Properties predicted by machine learning for real and hypothetical materials (not simulated directly)

Task: estimate the ML-r2SCAN meta-GGA result for Sr2AuIn2O (Fmmm).
Answer: root mean square (RMS) electron velocity on the Fermi surface 5.97 ×10⁵ m/s

Q: What does ML-r2SCAN meta-GGA give for the gadolinium indium oxide Gd3InO2 (Pmmn, orthorhombic)?
A: The unscreened Drude plasma energy is 1.76 eV.